Machine-learning estimates, not calculations

{"formula": "o-HfO2", "sg": "Pca2_1, no. 29", "case": "pair made of a Fe-for-Hf substitution and a Be interstitial defect (Fe_Hf–Be_i)", "xc": "estimated DFT-HSE06", "binding energy (positive if they attract) (Fe_Hf(-1) + Be_i(+2) → Fe_Hf–Be_i(+1)) [eV]": 0.85}